These calculated values have been blurred a little, so none is exact

Crystal; Case; Functional; Result
ZnTe; Cu in interstitial configuration [+1], zinc-blende; approximate r2SCAN; migration barrier (in all three dimensions) 0.1 eV
theta-Al2O3; Hf at a site normally held by Al immediately neighbouring the N-on-O substitution; approximate HSE06; fixed-charge binding energy for Hf_Al(-1) + N_O(-1) → Hf_Al–N_O(-2) -0.25 eV